Predictions of a model fitted to DFT (not simulated directly)

| Formula | Space group | Method | Estimated minimum direct band gap [eV] |
|---|---|---|---|
| monoclinic C6H4IN3 | P21/c | ML-HSE06 | 3.75 |
| BaBeH4 | P42/nmc | ML-r2SCAN | 3.66 |
| Cs2Tl3Cl5 | C2/m | ML-HSE06 | 3.80 |
| monoclinic O6Ru2S | P2/c | ML-HSE06 | 1.75 |
| triclinic AsB3La6S18 | P-1 | ML-HSE06 | 2.66 |
| BaMnS3 | P63/mmc | ML-HSE06 | 0.87 |
| trigonal MnO8SrV2 | P-3m1 | ML-r2SCAN | 2.35 |
| orthorhombic B3H11Li2 | Pmn21 | ML-r2SCAN | 6.92 |
| monoclinic AgCa2CeS4 | P2/m | ML-r2SCAN | 0.68 |
| hexagonal Cu2O5Rb2Y2 | P63/mmc | ML-HSE06 | 3.95 |
| NaAlH3BP2O10 | C2/c | ML-HSE06 | 7.98 |
| rhombohedral Cu3F24FeTa3Tl | R3m | ML-r2SCAN | 0.56 |